Calculated results with some random noise added

## zinc-blende AlAs, carbon dopant on an arsenic site adjacent to an arsenic vacancy
approximate hybrid DFT (HSE06) results
binding energy for C_As^- + V_As^+ ⇌ (C_As–V_As)^0 (positive if bound): 0.25 eV

## hexagonal La2O3 (space group P-3m1), N on O's site next to Sr on La's site
approximate hybrid DFT (HSE06) results
remark: the host may rearrange around N_O–Sr_La(+4); N_O–Sr_La(+4) may not be converged
(3+/4+) charge transition level below the CBM: 3.42 eV

## diamond (C), substitutional germanium impurity adjacent to a native carbon interstitial
approximate hybrid DFT (HSE06) results
remark: Ge_C–C_i(-2) may not be converged
binding energy for Fermi energy at the conduction band edge (positive if bound): 2.73 eV

## alpha-quartz SiO2 (space group P3221), gallium dopant on a silicon site adjacent to a copper interstitial
approximate hybrid DFT (HSE06) results
binding energy for Ga_Si^0 + Cu_i^+ ⇌ (Ga_Si–Cu_i)^+ (positive if bound): 3.12 eV

## zinc-blende GaAs (space group F-43m), B on Ga's site next to a vacancy of Ga
approximate hybrid DFT (HSE06) results
remark: B_Ga–v_Ga can rearrange into a lower defect; v_Ga can rearrange into a lower defect
binding energy for B_Ga^0 + V_Ga^2- ⇌ (B_Ga–V_Ga)^2- (positive if bound): 0.12 eV

## alpha-Al2O3 (space group R-3c), Ge on Al's site next to Hf on Al's site
approximate hybrid DFT (HSE06) results
binding energy for Ge_Al^+ + Hf_Al^+ ⇌ (Ge_Al–Hf_Al)^2+ (positive if bound): -0.85 eV

## Si (space group Fd-3m), Te migration by the vacancy mechanism, diamond-cubic, on Si's site, paired with a vacancy of Si, charge 0, unpaired electrons: 2
approximate DFT (r2SCAN) results
remark: If the spin changes on the way, to 0 unpaired electrons, the barrier in r2SCAN could be as low as 1.95 eV; If the spin changes on the way, to 0 unpaired electrons, the barrier in HSE06 could be as low as 1.97 eV
energy barrier for three-dimensional migration: 2.43 eV

## monoclinic Ga2O3, carbon dopant on an oxygen site adjacent to a zinc dopant on a gallium site
approximate hybrid DFT (HSE06) results
binding energy for Fermi energy at the conduction band edge (positive if bound): -1.01 eV